ML estimates for materials that may not exist:

ML-HSE06 gives C_O in La₄O₈Si (space group C2/m) (remark: further charges may be stable) a (-/0) charge transition level above the VBM of 2.94 eV. ML-r²SCAN with HSE06 band edges predicts that Al on S's site in Tb3CuSnS7 (space group P63) (remark: further charges may be stable; 4f levels left out) has a (-/0) charge transition level above the VBM of 1.82 eV. ML-HSE06 predicts that V_Au in Al₅Au₃Ga₂N₁₀ (space group P4̄m2) (remark: further charges may be stable) has a (-/0) charge transition level above the VBM of 0.63 eV. ML-HSE06 predicts that Sn_Sb in S₃Sb₂ (space group Pnma) (remark: further charges may be stable) has a (-/0) charge transition level above the VBM of 0.46 eV. ML-r²SCAN with HSE06 band edges gives Cu_Be in ordered BeTe₀.₅S₀.₅ (space group I4̄2d) (remark: further charges may be stable) a (-/0) charge transition level above the VBM of 1.19 eV. ML-HSE06 gives N on O's site in Mg2B2O5 (space group P-1) (remark: further charges may be stable) a (-/0) charge transition level above the VBM of 2.63 eV. ML-DD-RSH-CAM predicts that N_S in BiCu₂LaO₂S₂ (space group P4mm) (remark: further charges may be stable) has a (-/0) charge transition level above the VBM of 0.97 eV. ML-HSE06 predicts that N_O in Al₂CaO₆Si (space group P2/c) (remark: further charges may be stable) has a (-/0) charge transition level above the VBM of 2.61 eV.